Estimates, from a fitted model

For each compound: ML-estimated atomic volume Ω [Å³]; ML-estimated melting point [K]; ML-estimated formation enthalpy [eV/atom]; ML-estimated coefficient of thermal conductivity [W/(m K)]; ML-estimated Debye temperature [kelvin]
FeNaO6W2: 11.34, 1491, -2.0, 3.2, 409
CaH2O5W (P-1, triclinic): 11.67, 1043, -2.2, 2.2, 343
Cu2H4C6SeN2Br6: 18.06, 501, -0.04, 1.3, 159
SrAg2SnSe4 (I222): 26.6, 1109, -0.77, 0.51, 162
CdCl4CuH8Sn4: 18.47, 438, -0.33, 1.0, 179
Cr4SnP2S10: 19.17, 1225, -0.67, 1.6, 307
BaFO: 17.98, 1505, -3.2, 2.2, 292
Al3Pt2Sm: 17.79, 1999, -1.0, 28, 334